Formula & Symmetry & Case & Functional & Remark & Result \\
\hline
ordered Zn$_{0.75}$Hg$_{0.25}$Te & P$\bar{4}$m2 & Hg on the Te site ($\mathrm{Hg_{Te}}$) & ML-r2SCAN+rVV10 with HSE06 band edges & further charges may be stable & charge-state transition level (+/0) referenced to the VBM 0.65 eV \\
amorphous Co$_{67}$Ba$_{22}$Si$_{11}$ & - & - & ML-r²SCAN & a learned potential made the glass; the modulus is about 15% above a fully relaxed glass's & E-modulus 51.6 GPa \\